C14Rb14O2Se (space group P-1, #2)
functional: ML-r²SCAN+rVV10
energy separation to the next conduction band: 0.07 eV

Ra2AcTaO6 (space group R-3)
functional: ML-DFT-r2SCAN
energy separation to the next conduction band: 0.19 eV

HgGeF6 (space group P312, #149)
functional: ML-DFT-r2SCAN
energy separation to the next conduction band: 4.66 eV

CeMgI6 (space group P-31m, #162)
functional: ML-r²SCAN+rVV10
energy separation to the next conduction band: 0.03 eV

Zn3Rh2SnO8 (space group C2/m, #12)
functional: ML-DFT-r2SCAN
energy separation to the next conduction band: 0.82 eV

B16H12F3GdO2 (space group P-1, #2)
functional: ML-r²SCAN+rVV10
energy separation to the next conduction band: 0.03 eV

LiSr2SbO (space group Cmc21, #36)
functional: ML-r²SCAN+rVV10
energy separation to the next conduction band: 0.49 eV

Ba3PON3 (space group Pmmm, #47)
functional: ML-DFT-r2SCAN
energy separation to the next conduction band: 0.22 eV

Mg7Al18InSn7Sb33 (space group I-4)
functional: ML-DFT-r2SCAN
energy separation to the next conduction band: 0.04 eV

LaY2DySe6 (space group R3, #146)
functional: ML-r²SCAN+rVV10
energy separation to the next conduction band: 0.04 eV

AgSb(ClO4)2 (space group R-3, #148)
functional: ML-DFT-r2SCAN
energy separation to the next conduction band: 0.89 eV

C2H5ClCuO4 (space group P21/c)
functional: ML-r²SCAN+rVV10
energy separation to the next conduction band: 0.00 eV

GdBi3O6 (space group R-3m, #166)
functional: ML-DFT-r2SCAN
energy separation to the next conduction band: 0.81 eV

InSe4Br (space group C2/c, #15)
functional: ML-r²SCAN+rVV10
energy separation to the next conduction band: 0.35 eV

Rb5AgO2Te (space group P4/mmm)
functional: ML-r²SCAN+rVV10
energy separation to the next conduction band: 1.71 eV

SeF4 (space group P212121, #19)
functional: ML-r²SCAN+rVV10
energy separation to the next conduction band: 0.00 eV